According to ML-r2SCAN+rVV10, SiCaOxNy glass (Si:Ca = 92:8, O:N = 45:55) (remark: a learned potential made the glass) has a tensile modulus of 159 GPa.

According to ML-r2SCAN+rVV10, In₀.₈₅P₀.₁₅O₁.₆₅ glass (remark: a learned potential made the glass) has a tensile modulus of 96 GPa.

According to ML-r2SCAN+rVV10, amorphous Co81B19 oxynitride with 12% N (remark: a learned potential made the glass) has a tensile modulus of 92 GPa.

According to ML-r2SCAN+rVV10, Al₀.₄₇Ti₀.₃₄Hf₀.₁₉O₁.₇₆₅ glass (remark: a learned potential made the glass) has a tensile modulus of 145 GPa.

According to ML-r2SCAN+rVV10, Hf₀.₄₇Ge₀.₃₄Si₀.₁Ti₀.₀₉O₂ glass (remark: a learned potential made the glass) has a tensile modulus of 99 GPa.

According to ML-DFT (r2SCAN), Ta₀.₅₆Au₀.₃₇Ti₀.₀₇ glass (remark: a learned potential made the glass; the modulus is about 15% above a fully relaxed glass's) has a tensile modulus of 121 GPa.

At the ML-r2SCAN+rVV10 level, Ag₀.₂₈As₀.₀₉Sb₀.₁₂Se₀.₅₁ glass (remark: a learned potential made the glass) shows a tensile modulus of 28 GPa.

At the ML-r2SCAN+rVV10 level, La₀.₆₃Y₀.₁₇Hf₀.₁₁Si₀.₀₉O₁.₆ glass (remark: a learned potential made the glass) shows a tensile modulus of 89 GPa.

At the ML-DFT (r2SCAN) level, amorphous Rh69Te9C5Co17 (remark: a learned potential made the glass; the modulus is about 15% above a fully relaxed glass's) shows a tensile modulus of 108 GPa.

According to ML-r2SCAN+rVV10, Ni₀.₃Ge₀.₂₂O₀.₂₁H₀.₂₇ glass (2.289 g/cc) (remark: a learned potential made the glass) has a tensile modulus of 91 GPa.

According to ML-r2SCAN+rVV10, Hf₀.₅₇Si₀.₂₅La₀.₁₈O₁.₉₁ glass (remark: a learned potential made the glass) has a tensile modulus of 109 GPa.

According to ML-r2SCAN+rVV10, amorphous Hf57La19Si16Fe8 oxide (remark: a learned potential made the glass) has a tensile modulus of 111 GPa.

According to ML-r2SCAN+rVV10, amorphous Zr44Al44La12 oxide (remark: a learned potential made the glass) has a tensile modulus of 131 GPa.

According to ML-r2SCAN+rVV10, amorphous Al56Hf38Si3C3 oxynitride with 33% N (remark: a learned potential made the glass) has a tensile modulus of 166 GPa.

According to ML-r2SCAN+rVV10, As₀.₁Sb₀.₅₂Te₀.₁₄S₀.₂₄ glass (remark: a learned potential made the glass) has a tensile modulus of 25 GPa.

At the ML-r2SCAN+rVV10 level, amorphous Mg52Si48 oxynitride with 49% N (remark: a learned potential made the glass) shows a tensile modulus of 151 GPa.

According to ML-r2SCAN+rVV10, amorphous La36S64 (remark: a learned potential made the glass) has a tensile modulus of 50 GPa.

At the ML-r2SCAN+rVV10 level, B₀.₈₂Ti₀.₁₈O₁.₅₉ glass (remark: a learned potential made the glass) shows a tensile modulus of 41 GPa.

At the ML-r2SCAN+rVV10 level, Zn₀.₆₃Sn₀.₂₅Hf₀.₁₂O₁.₃₇ glass (remark: a learned potential made the glass) shows a tensile modulus of 112 GPa.

At the ML-r2SCAN+rVV10 level, Sn₀.₈₂Si₀.₁₈O₂ glass (remark: a learned potential made the glass) shows a tensile modulus of 110 GPa.

According to ML-r2SCAN+rVV10, Ta₀.₉₂P₀.₀₈ glass (remark: a learned potential made the glass) has a tensile modulus of 158 GPa.

According to ML-r2SCAN+rVV10, Zn₀.₁₈Sb₀.₀₃Se₀.₂₂S₀.₅₇ glass (remark: a learned potential made the glass) has a tensile modulus of 19 GPa.

At the ML-r2SCAN+rVV10 level, amorphous La64Zr28Si8 oxide (remark: a learned potential made the glass) shows a tensile modulus of 91 GPa.

According to ML-r2SCAN+rVV10, Ga₀.₅₇H₀.₄₃ glass (2.627 g/cc) (remark: a learned potential made the glass) has a tensile modulus of 142 GPa.